Surrogate-model predictions

crystal; theory; remark; work of separation [J/m²]
hexagonal AuSn (0001)/rhombohedral strontium nitride bromide (101̄4) junction; ML-r2SCAN+rVV10; this method failed a lab check: work of separation; 1.2
F-43m CdS(110) on Fd-3m ZnAl2S4(110); ML-r2SCAN+rVV10; -; 0.5
cubic rhodium silicide (110)/cubic lanthanum monotelluride (100) junction; ML-r2SCAN+rVV10; -; 1.9
hexagonal ZrNi₃ (0001)/trigonal lanthanum oxide (0001) junction; ML-r2SCAN+rVV10; this method failed a lab check: work of separation; 1.7
tetragonal copper dialuminide (101)/monoclinic hexaindium heptasulfide (001) junction; ML-r2SCAN+rVV10; this method failed a lab check: work of separation; 1.1
cubic LaNi₂ (100)/hexagonal aluminum nitride (112̄0) junction; ML-r2SCAN+rVV10; this method failed a lab check: work of separation; 2.3
trigonal nickel ditelluride (0001)/monoclinic tantalum trisulfide (102̄) junction; ML-r2SCAN+rVV10; -; 0.2
tetragonal AlInAs₂ (100) [zincblende (110)]/cubic ruthenium monosilicide (110) junction; ML-r2SCAN+rVV10; -; 2
rhombohedral RbLaO₂ (101̄4)/orthorhombic zinc chloride (100) junction; ML-r2SCAN+rVV10; -; 1.1
hexagonal zinc (101̄0)/tetragonal tin (101) junction; ML-r2SCAN+rVV10; -; 1
P63/mmc Cd(0001) on I4/mcm CoSn2(101); ML-r2SCAN+rVV10; -; 1
tetragonal manganese aluminum (001)/orthorhombic Te₂SO₇ (010) junction; ML-r2SCAN+rVV10; this method failed a lab check: work of separation; 1.3
cerium (001) coating on Ti-terminated titanium aluminum carbide 312 (0001) (312 MAX structure); ML-r2SCAN+rVV10; this method has passed no lab check, and failed one on pairs that react; 2.8
I4/mcm CoSn2(100) on C2/m CoGe(001); ML-r2SCAN+rVV10; -; 2.4
cubic MgPd (100)/hexagonal beryllium oxide (112̄0) junction; ML-r2SCAN+rVV10; this method failed a lab check: work of separation; 1.5
Fm-3m Rb2Te(111) on P63/mmc LiO(0001); ML-r2SCAN+rVV10; -; 1
tetragonal Cu₂CdGeTe₄ (001)/cubic zinc diselenide (100) junction; ML-r2SCAN+rVV10; -; 0.5
Pm-3m YbPd(110) on Ibam Ba2ZnAs2(110); ML-r2SCAN+rVV10; this method failed a lab check: work of separation; 0.9
cubic TiRe (111)/cubic silicon (100) junction; ML-r2SCAN+rVV10; this method failed a lab check: work of separation; 5.3
cubic VIr₃ (111)/rhombohedral nickel chloride (0001) junction; ML-r2SCAN+rVV10; this method failed a lab check: work of separation; 0.4
Pt₃Sn (111) coating on niobium pentoxide (110) (B-type pentoxide structure); ML-r2SCAN+rVV10; this method failed a lab check: a work of adhesion's change between two substrates; 0.9
tetragonal CoPt (100)/hexagonal SrAg₅ (0001) junction; ML-r2SCAN+rVV10; -; 2.7
orthorhombic barium zinc oxysulfide (010)/cubic strontium titanate (100) junction; ML-r2SCAN+rVV10; -; 0.5
titanium nitride (001) coating on rhenium trioxide (110) (rhenium trioxide structure); ML-r2SCAN+rVV10; this method has passed no lab check, and failed one on pairs that react; 1.5
orthorhombic gold(III) oxide (010)/hexagonal MgMoN₂ (0001) junction; ML-r2SCAN+rVV10; -; 4.1
cubic zirconium nitride (100)/tetragonal Mn₂Au (001) junction; ML-r2SCAN+rVV10; -; 3.5
aluminum (111) coating on tungsten trioxide (1̄01) (monoclinic tungsten trioxide structure); ML-r2SCAN+rVV10; this method failed a lab check: a work of adhesion's change between two substrates; 1.2
orthorhombic phosphorus (010)/orthorhombic strontium stannate (001) junction; ML-r2SCAN+rVV10; -; 0.6
rhombohedral gallium fluoride (011̄2)/rhombohedral ferric oxide (101̄1) junction; ML-r2SCAN+rVV10; -; 1.4
cubic iridium (111)/rhombohedral barium hexafluorostannate (112̄0) junction; ML-r2SCAN+rVV10; this method failed a lab check: work of separation; 0.4
orthorhombic Nb₅B₆ (010)/tetragonal TiGa₃ (112) junction; ML-r2SCAN+rVV10; -; 3.8
trigonal lead metaantimonate (101̄2)/orthorhombic Ca₃Ti₂O₇ (100) junction; ML-r2SCAN+rVV10; -; 1.3